# Learned estimates of DFT results for possibly hypothetical materials (not simulated directly)

## rhombohedral ZnRhF6 [R-3]
ML-r2SCAN and HSE06 results
high-frequency relative permittivity: 2.88

## (11-20)-oriented rhombohedral Mn3CoS6 surface [R-3]
ML-r2SCAN+rVV10 results
surface energy γ: 0.71 J/m2

## monoclinic Sr2Ac6Al2CdSeO18 [Pm]
ML-r2SCAN results
effective hole mass: 2.54 m_e

## (001)-oriented tetragonal Ca6La3SiGe2As3 surface [I-4m2]
ML-r2SCAN+rVV10 results
surface energy γ: 0.86 J/m2